Crystal, Space group, Theory, Absorption cross section per unit volume of a small sphere in water from 700 to 1350 nm [μm²/μm³]
PuPdRh, #189, ML-r²SCAN, 3.98
Sc7Sn8Pd10Pt, #12, ML-r²SCAN, 5.44
ordered Sr0.5Ca1.5TiSiPt6, #10, ML-r²SCAN, 4.34
Bi4NbS3, #139, ML-r2SCAN+rVV10, 4.86
Au2Ga3Sn, #8, ML-r²SCAN, 2.85
VScZn2, #123, ML-r²SCAN, 4.79
YMg2ZnIn, #107, ML-r²SCAN, 4.96
Hf2V5CuMo4Pd16, R-3m, ML-r²SCAN, 3.69
SrNbWO6, Amm2, ML-r²SCAN, 13.4
ordered Y2Mg0.5Zn0.5Al, #166, ML-r²SCAN, 3.69
Li3Ge4, #12, ML-r²SCAN, 5.12
Ti11Pd4Se2S5, #99, ML-r²SCAN, 5.62
Ca2Ag3Ga2, C2/m, ML-r²SCAN, 4.68
AlZn11Ni8Au8, #28, ML-r²SCAN, 4.80
Ba3Pt7Sb4, #12, ML-r²SCAN, 6.81
La3Sn, #59, ML-r²SCAN, 4.61
Li2Cd3PdAu, #129, ML-r²SCAN, 2.24
Mo6In7, Fm-3m, ML-r²SCAN, 4.27
ZrZn7In8Au6, Immm, ML-r²SCAN, 2.71
Mg4Ag11Be, #99, ML-r²SCAN, 0.835
ScTiRu2, #123, ML-r²SCAN, 6.13
Mg3Hf2In, P4/mmm, ML-r²SCAN, 4.01
LaPd2Sb2, C2/m, ML-r²SCAN, 6.96
Rh2ZnB2, I4/mmm, ML-r²SCAN, 6.09
Mg2HfB5, #123, ML-r²SCAN, 7.98
Pd2TaIr9, #123, ML-r²SCAN, 2.25
Ti4WCo3, P4/mmm, ML-r²SCAN, 5.01
Nd2NiC, #63, ML-r²SCAN, 4.92
Mg8Fe2Sn, P21, ML-r²SCAN, 3.73
Al5Fe3Hg2Ir3, #164, ML-r²SCAN, 5.11
HfNbNiSi2, #12, ML-r²SCAN, 4.89
La2In10CoCu, #156, ML-r²SCAN, 3.38